# Properties predicted by machine learning for possibly hypothetical materials (not calculations)

Ba0.5Sr0.5Hf0.75Ti0.25O3/Ba0.5Pb0.5SnO3 on NdScO3(001); an ML model of a dielectric-dependent hybrid with spin–orbit coupling (remark: this method failed a lab check); electron barrier from Ba0.5Sr0.5Hf0.75Ti0.25O3 into Ba0.5Pb0.5SnO3: -1.25 eV
Ca6CoHfC6 (R3); ML-r2SCAN meta-GGA; predicted E_gap: 0.00 eV
Ge0.875Si0.125/Ge0.5Si0.5, strained to Si0.25Ge0.75 (001); ML-HSE06 with spin–orbit coupling (remark: this method failed a lab check); hole barrier from Si0.125Ge0.875 into Si0.5Ge0.5: 0.29 eV
rhombohedral Rb2MgSb7Pt (R3m, #160); ML-r²SCAN+rVV10; predicted E_gap: 0.00 eV
PbGe0.75Hf0.25O3/KNbO3, strained to BaTi0.5Ge0.5O3 (001); an ML model of a dielectric-dependent hybrid with spin–orbit coupling (remark: this method failed a lab check); electron barrier from PbHf0.25Ge0.75O3 into KNbO3: -0.79 eV
AuSiZnSnTe4 (I-4), temperature: 300; ML-r²SCAN+rVV10; directionally averaged lattice thermal conductivity κl at 300 K for a monoisotopic composition (Peierls–Boltzmann equation, r2SCAN): 0.47 W m-1 K-1
1L GeS on a Sb(01-12) electrode; ML-r²SCAN+rVV10 with HSE06 band edges (remark: this method failed a lab check); n-type SBH: 1.14 eV
CaZnF4 (I41/amd); ML-r2SCAN meta-GGA; hole effective mass: 5.1 m_0
KAlF4(001) covered by LaLuO3(001); ML-r²SCAN+rVV10 (remark: this method failed a lab check); work of separation: 0.43 J/m²
Mg4Pd3Ga (P4/mmm); ML-r2SCAN meta-GGA; plasma frequency: 6.64 eV
a-Te80Si13Sb7; ML-r²SCAN+rVV10 (remark: a learned potential made the glass); dens.: 5.26 g/cc
Au, isolated Ti solute atom; ML-r2SCAN meta-GGA; solution energy E_sol (elemental solute reference): -1.16 eV
V2TaMoC4 (P63/mmc); ML-r2SCAN meta-GGA; ΔHf: -0.45 eV per atom
Cd2SnSe4 (I-4), Se vacancy; ML-HSE06 hybrid DFT (remark: further charges may be stable); transition level ε(+/0) measured from the VBM: 0.51 eV
1L MoS2 on an In(001) electrode; ML-r²SCAN+rVV10; unrelaxed interfacial cleavage energy: 0.43 J/m²
In0.75Ga0.25P/In0.5Ga0.5As on InP(001); ML-HSE06 with spin–orbit coupling (remark: this method failed a lab check); hole barrier from In0.75Ga0.25P into In0.5Ga0.5As: -0.35 eV